Ti3N2P (P63/mmc); ML-r2SCAN; absorptive part of the interband relative permittivity at 5 eV 7.61
Pa2VPC2 (Pnma); ML-r2SCAN; density of states at the Fermi level 0.556 per eV per atom
Ti5Sn3Te6Se5 (P42/mnm); ML-r2SCAN+rVV10; phonon band center 134 1/cm
Sr2GeSi2 (C2/m); ML-r2SCAN; reflectance at the dip 37.2 %